ML estimates.

ML-r2SCAN with HSE06 band edges run on Sr2MgTeO6 (C2/m), Tm on Te's site (remark: further charges may be stable; 4f levels left out) finished: transition level above valence band (0/-1) = 1.07 eV
ML-HSE06 run on CdMg3Te4 (P2_1, #4), N_{Te} defect (remark: further charges may be stable) finished: transition level above valence band (0/-1) = 0.32 eV